Estimates for ideal, clean interfaces

ML-estimated r²SCAN+rVV10 predicts that F-43m BeTe(110) on P-3m1 CaMg2Bi2(0001) has a work of separation (WoS) of 0.5 J m-2.

ML-estimated r²SCAN+rVV10 gives the tetragonal YSi₂(001)/PtIn₂(111) interface a work of separation (WoS) of 1.5 J m-2.

ML-estimated r²SCAN+rVV10 gives the BP(100)/CdTe(100) interface a work of separation (WoS) of 1.6 J m-2.

ML-estimated r²SCAN+rVV10 gives the MgMoN₂(0001)/CoCr₂O₄(111) interface a work of separation (WoS) of 1.9 J m-2.

ML-estimated r²SCAN+rVV10 gives the TiTe₂(0001)/Pt(100) interface a work of separation (WoS) of 1.8 J m-2.

ML-estimated r²SCAN+rVV10 gives the BaNb₄O₆(100)/ThIr₅(101̄0) interface a work of separation (WoS) of 3.7 J m-2.

ML-estimated r²SCAN+rVV10 predicts that the Er(0001)/ScAuSn(110) interface (remark: this method failed a lab check: work of separation) has a work of separation (WoS) of 2.8 J m-2.

ML-estimated r²SCAN+rVV10 predicts that a film of Y(0001) on GaN(112̄0) (wurtzite type) (remark: this method failed its lab check) has an interfacial cleavage energy of 2.9 J m-2.

ML-estimated r²SCAN+rVV10 gives the AgScO₂(011̄2)/Si(111) interface a work of separation (WoS) of 1.8 J m-2.

ML-estimated r²SCAN+rVV10 gives the TiW(110) [bcc (110)]/ZrGeTe₄(010) interface (remark: this method failed a lab check: work of separation) a work of separation (WoS) of 2.1 J m-2.

ML-estimated r²SCAN+rVV10 predicts that the Cr(110)/RuIn₃(101) interface (remark: this method failed a lab check: work of separation) has a work of separation (WoS) of 2.8 J m-2.

ML-estimated r²SCAN+rVV10 predicts that the MoB(001)/FeNi₃(100) interface has a work of separation (WoS) of 5.3 J m-2.

ML-estimated r²SCAN+rVV10 predicts that P4/mbm Hf3Ge2(100) on Cmcm ScSi(001) has a work of separation (WoS) of 2.9 J m-2.

ML-estimated r²SCAN+rVV10 gives the ZrH₂(101)/CdAs₂O₆(101̄1) interface (remark: this method failed a lab check: work of separation) a work of separation (WoS) of 2.4 J m-2.

ML-estimated r²SCAN+rVV10 predicts that the YCu₅(0001)/Mg₂Si(111) interface (remark: this method failed a lab check: work of separation) has a work of separation (WoS) of 1.8 J m-2.

ML-estimated r²SCAN+rVV10 gives the Hf₂N₂S(011̄1)/MgMoO₄(110) interface a work of separation (WoS) of 0.9 J m-2.